Surrogate-model predictions

orthorhombic disilicon dinitride oxide, interstitial sulfur (Sᵢ) diffusion, singly positive / ML-predicted r²SCAN / migration barrier 0.75 eV
diamond-cubic elemental silicon, interstitial vanadium diffusion, singly negative / estimated r²SCAN / migration barrier 1.37 eV
zinc-blende SiGe in F-43m, Bi on Ge's site next to a vacancy of Si, an ordered alloy / ML-predicted HSE06 / binding energy (> 0 is attractive) for Bi_Ge¹⁺ + V_Si³⁻ ⇌ (Bi_Ge-V_Si)²⁻ 1.85 eV
wurtzite ZnO in P63mc, C on O's site next to Sn on Zn's site / surrogate HSE06 (remark: shallow levels aren't counted) / trap level E_t − E_v (2+/1+) 0.73 eV
α-aluminum(III) oxide in R3̄c, #167, substitutional strontium on the aluminum site paired with interstitial lithium / surrogate HSE06 (remark: shallow levels aren't counted) / trap level E_t − E_v (2+/1+) 0.52 eV
monoclinic zirconium(IV) oxide, substitutional nickel on the zirconium site paired with substitutional scandium on the zirconium site / ML-predicted HSE06 / binding energy (> 0 is attractive) for Ni_Zr³⁻ + Sc_Zr¹⁻ ⇌ (Ni_Zr-Sc_Zr)⁴⁻ -0.36 eV
2H-moly disulfide, interstitial chlorine paired with interstitial lithium / estimated HSE06 / binding energy (> 0 is attractive) for neutral defects 0.97 eV
wurtzite beryllium monoxide in P6₃mc, #186, substitutional titanium on the beryllium site paired with interstitial copper / ML-HSE06 / binding energy (> 0 is attractive) for neutral defects 1.62 eV